Co3TeSe2 (space group Cmcm) was studied in ML-r2SCAN+rVV10, where its estimated band gap Eg equals 0.00 eV.
CdS(10-10) with a NbN overlayer was studied in ML-DFT-r2SCAN, where its specific interface energy γi equals 0.09 J/m2.